Wherever a method is named below, the value is a machine-learned estimate of what it would give, not a calculation or measurement. Some random noise has been added.

In the ML-r2SCAN description of an interstitial Hf atom at the RhGe (MnP type)/SiGe(110) interface (remark: an idealized interface), the bulk-to-interface segregation energy is -3.5 eV.
The predicted work of separation for Ga(010) on molybdenum disilicide-type WSi2(101) with F impurities at 1.2e15 cm⁻² between them (remark: not checked against measurements), using ML-r2SCAN, is 0.0 J/m2.
According to ML-HSE06, the binding energy (cost of moving the two defects far apart, all species neutral) for the nearest-neighbour pair of the Ag-on-Ge substitution and Ni at an interstitial site in SiGe equals about 1.18 eV.
At the ML-HSE06 level, the binding energy (neutral pair relative to its separate neutral parts, positive if bound) for one B atom in place of a host Ti atom directly beside Bi occupying one O site in TiO2 (P42/mnm) is about 3.91 eV.
Q: What is the ML-r2SCAN+rVV10 separation energy per unit area (after relaxation, impurity kept on the side that minimizes the energy) for Mo(110) on Mo2C(101) (ζ-Fe2N structure) with 0.92 ML of B between them (remark: this method has passed no lab check, and failed one on pairs that react)? A: 5.2 J/m2.
Applied to a pair of adjacent defects in orthorhombic Si2N2O comprising Mn on the N sublattice and an extra Cr atom between lattice sites, ML-HSE06 gives the binding energy (separated minus paired, all defects neutral) as 4.8 eV.
In this work, the interface segregation energy (referenced to the dopant inside the semiconductor, negative if the best interface site attracts it) for Ru at an interstitial site placed at the Ti2Ga3-on-Si(001) interface (remark: an idealized interface) at the ML-r2SCAN level is about -2.66 eV.
With exchange and correlation described by ML-r2SCAN, the interfacial work of separation (both surfaces relaxed, impurity retained by the one that binds it more strongly) for Mo(110) on CoSi(110) (FeSi structure) with 9.8e14 C atoms per square centimetre trapped beneath the film (remark: not checked against measurements) is about 2.3 J/m².
Estimated energy of segregation (dopant at the optimal interface site minus dopant in the semiconductor) for an extra Pt atom between lattice sites at the interface between RhSb and Si(001) (remark: an idealized interface) (ML-r2SCAN): -2.3 eV.
If you need the complex binding energy (sum of the two neutral formation energies minus that of the neutral pair) for the 1NN complex of W on the Si sublattice with Cl substituting for C in 4H-SiC, ML-HSE06 gives about 2.3 eV.
Modelling one Zr atom in an interstitial position directly beside one Na atom in an interstitial position in β-Si3N4 with ML-HSE06, one finds that the pairing energy (isolated neutral defects minus neutral pair, positive if bound) is 1.1 eV.
The relaxed separation work that ML-r2SCAN+rVV10 assigns to Ba(110) bonded to B-ended VB2(0001) (aluminium diboride structure) with an amount of C equivalent to 1.50 ML in between (remark: this method has passed no lab check, and failed one on pairs that react) is 1.96 J/m2.
What does ML-HSE06 give for the pair binding energy (neutral charge states, negative if unbound) of an extra Ti atom between lattice sites adjacent to the Br-on-O substitution in polar orthorhombic HfO2? -0.5 eV.
